Estimated by a model fitted to DFT

monoclinic HfO2 in P21/c, Ti on Hf's site next to interstitial Na by ML-DFT-HSE06 (remark: shallow levels aren't counted) => trap level E_t − E_v (−/0) 4.94 eV
monoclinic HfZrO4 (HZO) in Pc, Be–vacancy defect pair (Be_Hf–Vac_Hf), ordered mixed crystal by ML-predicted DFT-HSE06 (remark: shallow levels aren't counted) => trap level E_t − E_v (3−/2−) 2.03 eV
3C-silicon carbide, Lu–Ti defect pair (Lu_Si–Ti_C) by ML-DFT-HSE06 (remark: shallow levels aren't counted) => trap level E_t − E_v (+/2+) 0.36 eV
alpha-alumina in R-3c, B–O defect pair (B_Al–O_i) by ML-DFT-HSE06 (remark: shallow levels aren't counted) => trap level E_t − E_v (2+/3+) 0.02 eV
InGaZnO4 in P2/m, P on O's site next to W on In's site, an ordered alloy by estimated DFT-HSE06 (remark: shallow levels aren't counted) => trap level E_t − E_v (2+/4+) 1.02 eV
bixbyite indium oxide, vacancy–Cl defect pair (Vac_O–Cl_i) by ML-estimated DFT-HSE06 (remark: shallow levels aren't counted) => trap level E_t − E_v (2+/3+) 2.02 eV
hexagonal boron nitride, complex formed by Zn at the B position and a N-on-B antisite by ML-DFT-HSE06 (remark: shallow levels aren't counted) => trap level E_t − E_v (0/+) 1.55 eV
β-silicon nitride in P6_3/m, C–Mn defect pair (C_Si–Mn_Si) by surrogate DFT-HSE06 (remark: shallow levels aren't counted) => trap level E_t − E_v (2−/−) 3.24 eV
wurtzite ZnO in P63mc, Ag on Zn's site next to As on O's site by ML-predicted DFT-HSE06 (remark: shallow levels aren't counted) => trap level E_t − E_v (2−/−) 2.51 eV
zircon (ZrSiO4), Ag–C defect pair (Ag_Zr–C_Si) by ML-estimated DFT-HSE06 (remark: shallow levels aren't counted) => trap level E_t − E_v (2−/−) 1.88 eV
low quartz (silica), Mg–Na defect pair (Mg_Si–Na_Si) by surrogate DFT-HSE06 (remark: shallow levels aren't counted) => trap level E_t − E_v (4−/3−) 5.15 eV
beta-Ga2O3 in C2/m, Y on Ga's site next to interstitial O by ML-DFT-HSE06 (remark: shallow levels aren't counted) => trap level E_t − E_v (2−/0) 2.98 eV